# Predictions of a model fitted to DFT for known or invented materials (not simulated directly)

We ran ML-r2SCAN with HSE06 band edges on the Mg<sub>Y</sub> defect in Y<sub>2</sub>OS<sub>2</sub> [P2<sub>1</sub>/c] (in the growth that favours it most) (remark: further charges may be stable) and found that its midgap formation energy is 0.49 eV.

We ran ML-DFT (r2SCAN) on SrZr<sub>2</sub>N<sub>3</sub> (20-21) [P6<sub>3</sub>mc] and found that its E<sub>surf</sub> is 1.35 J/m².

We ran ML-DFT (r2SCAN) on TiCdIn<sub>4</sub> (110) [P4/mcc] and found that its vacuum work function is 4.06 eV.

When Al<sub>16.5</sub>Zr<sub>9.7</sub>B<sub>9.3</sub>Mg<sub>4.8</sub>O<sub>53.1</sub>N<sub>6.6</sub> glass is calculated with ML-r2SCAN with HSE06's shift (remark: a learned potential made the glass; this method failed a lab check), the predicted Tauc gap energy E<sub>T</sub> is 4.71 eV.